Read every value below as a machine-learned estimate of what the stated method would give, not as a calculation or measurement. Some random noise has been added.

The table lists the surrogate r2SCAN interfacial segregation energy (energy at the preferred interface site, taking the semiconductor interior as zero) for H at an interstitial site in the interfacial region of PdSn3/Si(110) (remark: an idealized interface) as -1.07 eV.
For the interfacial segregation energy (energy at the preferred interface site, taking the semiconductor interior as zero) of Al substituting for Si in the interfacial region of TiIr/Si(001) (remark: an idealized interface), surrogate r2SCAN yields about -1.7 eV.
Estimated bulk-to-interface transfer energy (dopant energy at the best interface site minus that in the semiconductor) for the Cl_i defect at the junction of Rh2Ge and Si(001) (remark: an idealized interface) (surrogate r2SCAN): about -3.2 eV.
Q: What is the surrogate r2SCAN segregation energy (energy change on moving the dopant from inside the semiconductor to its most stable interface site) for the H_i defect where Cr (bcc) meets SiGe(001) (remark: an idealized interface)? A: -1.43 eV.
Our surrogate r2SCAN estimate of the segregation energy (dopant energy at the best interface site minus that inside the semiconductor) for Co at an interstitial site at the plane of contact between Sr (fcc) and Si(001) (remark: an idealized interface) is -1.1 eV.
System: an extra Cr atom between lattice sites at the interface of Si(110) with an overlayer of VN (remark: an idealized interface); functional: surrogate r2SCAN; minimum segregation energy (interface minus semiconductor interior, at the most favourable site): -1.00 eV.
